These calculated values have been blurred a little, so none is exact

At the approximate HSE06 level, a nearest-neighbor pair of a S_O substitution and a N atom occupying an O site in monoclinic Ga2O3 shows a fixed-charge binding energy (q = +1) of 2.21 eV.

At the approximate HSE06 level, the nearest-neighbour configuration of the Ca-on-Zr substitution and Al on the Zr sublattice in monoclinic ZrO2 (remark: the host may rearrange around Al_Zr–Ca_Zr(0); the host may rearrange around Ca_Zr(0)) shows a charge-neutral pair binding energy of 1.41 eV.

At the approximate r2SCAN level, Nb hopping via vacancies in Ni in Fm-3m (fcc, on Ni's site, paired with a vacancy of Ni) shows a long-range migration barrier (in all three dimensions) of 1.2 eV.

At the approximate HSE06 level, Ca at a site normally held by Ga directly beside Ca occupying one Ga site in wurtzite GaN shows a distance of the -1/-2 level below the conduction band of 1.51 eV.

According to approximate HSE06, a nearest-neighbor pair of an Al_Si substitution and substitutional aluminum on the silicon sublattice in 4H-SiC in P63mc has a binding energy (positive if they attract) (Al_Si(-1) + Al_Si(-1) → Al_Si–Al_Si(-2)) of -0.06 eV.

According to approximate r2SCAN, the 0 state of diffusing Si interstitials in ZnSe in F-43m (zinc-blende) has a migration barrier (in all three dimensions) of 0.43 eV.

According to approximate HSE06, the nearest-neighbour pair of Ta at a site normally held by Hf and substitutional Zr on the Hf site in polar orthorhombic HfO2 has a reaction energy gain for Ta_Hf(+1) + Zr_Hf(0) → Ta_Hf–Zr_Hf(+1) of -0.34 eV.

At the approximate HSE06 level, Sn on Si's site next to Zn on Si's site in silicon shows a binding energy in the neutral charge state of 0.5 eV.

At the approximate r2SCAN level, substitutional In on the Ga sublattice diffusing with a Ga vacancy with charge -3 in GaP (zinc-blende) (remark: The r2SCAN search in 216 sites also met a path whose top is at only about 2.1 eV) shows a kinetic barrier to long-range diffusion (in all three dimensions) of 1.76 eV.

At the approximate HSE06 level, a nearest-neighbor pair of the In vacancy and substitutional S on the As sublattice in CuAu-type InGaAs2 (an ordered alloy) shows a ε(0/-1) above the valence band maximum of 0.38 eV.

At the approximate HSE06 level, the nearest-neighbour pair of Cd at a site normally held by In and one Cd atom in place of a host In atom in zinc-blende InP in F-43m (remark: the host may rearrange around Cd_In–Cd_In(+1)) shows an energy gain upon Cd_In(-1) + Cd_In(-1) + 3 h⁺ → Cd_In–Cd_In(+1) of 0.19 eV.

At the approximate HSE06 level, Ga on the Ge sublattice and N substituting for O on neighbouring sites in rutile GeO2 (remark: Ga_Ge–N_O(+4) may not be converged; Ga_Ge–N_O(+3) has rearranged away from the named sites) shows a (+4/+3) level measured from the valence band maximum of 0.66 eV.

According to approximate HSE06, the O interstitial in the first coordination shell of the Zr_La substitutional defect in hexagonal La2O3 has a defect-pair binding energy for Zr_La(+1) + O_i(-2) → Zr_La–O_i(-1) of 1.62 eV.

According to approximate HSE06, the nearest-neighbour configuration of C at a site normally held by O and a single H interstitial in α-Al2O3 (remark: C_O–H_i(+5) may not be converged; the host may rearrange around C_O–H_i(+5)) has a ε(+5/+3) referenced to the valence band edge of 1.08 eV.

At the approximate HSE06 level, Li on the Zn sublattice paired with substitutional N on the O site at nearest-neighbour distance in wurtzite ZnO (remark: Li_Zn probably holds its hole too weakly here) shows a binding energy (positive if they attract) (Li_Zn(-1) + N_O(0) → Li_Zn–N_O(-1)) of 0.53 eV.

At the approximate HSE06 level, the F_O-V_O complex in bixbyite Sc2O3 shows a binding energy (positive if they attract) (Fermi level at mid-gap) of -0.37 eV.

According to approximate HSE06, the nearest-neighbour pair of a vacancy on the O sublattice and the Al-on-Mg substitution in rock-salt MgO has a transition level for +2/+1 relative to the VBM of 3.24 eV.

According to approximate HSE06, zirconium on the yttrium site beside fluorine on the oxygen site in C-type Y2O3 has an energy gain upon F_O(-1) + Zr_Y(+1) → F_O–Zr_Y(0) of -0.02 eV.

At the approximate HSE06 level, Ru_i^+2 in BN (hexagonal) shows a migration barrier (within the (0 0 1) plane) of 2.49 eV.

At the approximate r2SCAN level, interstitial P diffusion in LaAlO3 in R-3c (rhombohedral, charge -1) (remark: r2SCAN's barrier changed by -0.32 eV from the smaller supercell to the larger, so it may not be converged in the cell's size) shows an energy barrier for diffusion (excluding formation) (in all three dimensions) of 1.29 eV.

At the approximate HSE06 level, B on Be's site next to F on O's site in wurtzite BeO in P63mc (remark: B_Be–F_O can rearrange into a lower defect) shows a defect-pair binding energy for B_Be(+1) + F_O(+1) → B_Be–F_O(+2) of -0.85 eV.

At the approximate HSE06 level, migration of interstitial Pt in HfSiO4 in I41/amd (zircon-type, charge 0) shows an activation energy for migration (along [0 0 1]) of 0.99 eV.

At the approximate r2SCAN level, H in interstitial configuration in the -1 charge state in WS2 in P63/mmc (bulk 2H) (remark: r2SCAN's barrier changed by -0.10 eV from the smaller supercell to the larger, so it may not be converged in the cell's size) shows a rate-limiting migration barrier (within the (0 0 1) plane) of 0.52 eV.

According to approximate r2SCAN, C on interstitial sites in fcc Pt has a hopping barrier for long-range diffusion (in all three dimensions) of 1.12 eV.

At the approximate r2SCAN level, Zr(Ti) diffusing via V(Ti) in Ti (hcp) shows a migration enthalpy (in all three dimensions) of 0.23 eV.

At the approximate HSE06 level, a complex of substitutional Ga on the Al sublattice and S on the N site in 2H-AlN shows a defect-pair binding energy for Ga_Al(0) + S_N(0) → Ga_Al–S_N(0) of 0.19 eV.

At the approximate r2SCAN level, Pd_i carrying total charge 0 in SiO2 in P3221 (α-quartz) shows a diffusion barrier (along [0 0 1]) of 0.32 eV.

According to approximate HSE06, Mg on Si's site next to Mg on Si's site in β-Si3N4 (remark: the host may rearrange around Mg_Si–Mg_Si(0)) has a neutral-state association energy of 1.92 eV.

At the approximate r2SCAN level, the O_S–V_S complex with charge +2 in ZnS (zinc-blende) shows a long-range migration barrier (in all three dimensions) of 1.98 eV.

According to approximate HSE06, the nearest-neighbour pair of O substituting for F and Na at a site normally held by Ca in CaF2 in Fm-3m (remark: the host may rearrange around Na_Ca–O_F(+1)) has a ε(+2/+1) referenced to the valence band edge of 0.73 eV.

At the approximate HSE06 level, the O_As-V_Al pair in cubic AlAs shows a thermodynamic +1/0 level above the valence band of 0.07 eV.

According to approximate r2SCAN, migration of interstitial N in NiSi2 in Fm-3m (fluorite-type) (remark: The final single points moved r2SCAN's barrier by +0.14 eV, so it depends on the k-points, or on which electronic state a run finds) has an energy barrier for diffusion (excluding formation) (in all three dimensions) of 0.02 eV.